Neural-network predictions for materials that may not exist:

Ni2Ga2Ge (P-3m1)
functional: ML-r²SCAN, quasi-harmonic to first order
average linear CTE at 300 K (r2SCAN): 14.1 10⁻⁶/K

Y2Ge2O7 (Fd-3m)
functional: ML-r²SCAN, quasi-harmonic to first order
average linear CTE at 300 K (r2SCAN): 7.3 10⁻⁶/K

Hg3BeS4 (I-42m)
functional: ML-r²SCAN, quasi-harmonic to first order
average linear CTE at 300 K (r2SCAN): 6.7 10⁻⁶/K

LaPt2 (Fd-3m)
functional: ML-r²SCAN, quasi-harmonic to first order
average linear CTE at 300 K (r2SCAN): 10.4 10⁻⁶/K

MnGeGa (I4mm)
functional: ML-r²SCAN, quasi-harmonic to first order
average linear CTE at 300 K (r2SCAN): 19.7 10⁻⁶/K

NiInSn (F-43m)
functional: ML-r²SCAN, quasi-harmonic to first order
average linear CTE at 300 K (r2SCAN): 14.2 10⁻⁶/K

Rh2RuTe6 (Cm)
functional: ML-r²SCAN, quasi-harmonic to first order
average linear CTE at 300 K (r2SCAN): 9.3 10⁻⁶/K

Al4FeSiNi4 (Fd-3m)
functional: ML-r²SCAN
average linear thermal expansivity at T = 300 K: 11.1 10⁻⁶/K